Machine-learning estimates for materials that may not exist:

* Ag1 Al5 Pd6 [Fddd]: ML-r²SCAN interband part of Im ε(ω) at a photon energy of 0.5 eV 61
* Ir1 Ni5 [R3m]: ML-r²SCAN interband part of Im ε(ω) at a photon energy of 0.5 eV 139
* Ca3N7Ni4 [C2/m]: ML-r²SCAN interband part of Im ε(ω) at a photon energy of 0.5 eV 16
* Ba3 Bi9 C5 Pd6 Sr2 [Pmn21]: ML-r2SCAN+rVV10 interband part of Im ε(ω) at a photon energy of 0.5 eV 40
* Mo4 Nb3 Ni1 [P4/mmm]: ML-r²SCAN interband part of Im ε(ω) at a photon energy of 0.5 eV 116
* Ac4 Ge1 Sn3 Te12 Y12 [Cmmm]: ML-r2SCAN+rVV10 interband part of Im ε(ω) at a photon energy of 0.5 eV 13
* SrRh2Bi2N [I4/mmm]: ML-r²SCAN interband part of Im ε(ω) at a photon energy of 0.5 eV 39
* Co2 Cr1 Ge2 Ni2 Ti1 [Cmmm]: ML-r²SCAN interband part of Im ε(ω) at a photon energy of 0.5 eV 29
* Mg2AgIn2 [C2/m]: ML-r²SCAN interband part of Im ε(ω) at a photon energy of 0.5 eV 103
* Ag1 Sr2 [P6/mmm]: ML-r²SCAN interband part of Im ε(ω) at a photon energy of 0.5 eV 48
* Ir1 La3 Sn5 [P-62m]: ML-r²SCAN interband part of Im ε(ω) at a photon energy of 0.5 eV 49
* Au1 Ba1 Pd4 Si4 [P4/mmm]: ML-r²SCAN interband part of Im ε(ω) at a photon energy of 0.5 eV 59
* Au1 Co1 Mn4 S8 [F-43m]: ML-r²SCAN interband part of Im ε(ω) at a photon energy of 0.5 eV 28
* Mo1 Sn2 Zr6 [P-62m]: ML-r²SCAN interband part of Im ε(ω) at a photon energy of 0.5 eV 76
* LaInRhSn2 [P4/nmm]: ML-r²SCAN interband part of Im ε(ω) at a photon energy of 0.5 eV 43
* Cs2 F12 Pt3 Sc1 [R-3m]: ML-r²SCAN interband part of Im ε(ω) at a photon energy of 0.5 eV 0.7